Properties predicted by machine learning for real and hypothetical materials (not first-principles results)

Compound, Theory, Remark, ΔEf [eV atom⁻¹]
amorphous Pt oxynitride with 40% N, ML-r2SCAN, a learned potential made the glass, -1.17
amorphous Si58Zr24Al18 oxynitride with 20% N, ML-r2SCAN, a learned potential made the glass, -2.64
glassy As–Se (65 at.% As and 35 at.% Se), ML-r2SCAN+D3, a learned potential made the glass, 0.05
"glassy Ga–Si–Te–Se (3 at.% Ga, 16 at.% Si, 13 at.% Te and 68 at.% Se)", ML-r2SCAN+D3, a learned potential made the glass, -0.19